Machine-learning estimates, not calculations

{"formula": "monoclinic HfO2", "sg": "P21/c", "case": "P_Hf substitution next to a V_O vacancy", "xc": "ML-HSE06", "binding energy (positive if they attract) (P_Hf(-1) + v_O(0) → P_Hf–v_O(-1)) [eV]": 1.23}
{"formula": "rock-salt MgO", "case": "Ba at a site normally held by Mg directly beside Be occupying one Mg site", "xc": "ML-HSE06", "binding energy evaluated at mid-gap [eV]": 0.73}
{"formula": "hexagonal BN", "case": "Na at an interstitial site directly beside a single Ga atom replacing N", "xc": "ML-HSE06", "reaction energy gain for Ga_N(-2) + Na_i(+1) → Ga_N–Na_i(-1) [eV]": 3.4}
{"formula": "crystalline InGaZnO4, with Ga and Zn ordered in rows", "case": "complex of Ti substituting for In and Si on the Zn sublattice at nearest-neighbour separation", "xc": "ML-estimated HSE06", "binding energy (positive if they attract) (Si_Zn(+2) + Ti_In(+1) → Si_Zn–Ti_In(+3)) [eV]": -0.47}
{"formula": "alpha-quartz SiO2", "case": "Li on Si's site next to Li on Si's site", "xc": "estimated HSE06", "remark": "shallow levels aren't counted", "-5/-6 thermodynamic level (from VBM) [eV]": 5.68}
{"formula": "wurtzite AlN", "case": "complex of substitutional O on the N sublattice and substitutional Y on the Al sublattice", "xc": "ML-estimated HSE06", "remark": "shallow levels aren't counted", "ε(0/-1) − E_V [eV]": 4.95}
{"formula": "β-Ga2O3", "case": "S on O's site next to interstitial Cr", "xc": "surrogate HSE06", "binding energy of the pair in charge state 0 [eV]": 0.14}
{"formula": "4H-SiC", "case": "In substituting for C next to a Zn atom occupying a C site", "xc": "ML-predicted HSE06", "binding energy (positive if they attract) (In_C(+1) + Zn_C(0) → In_C–Zn_C(+1)) [eV]": 1.62}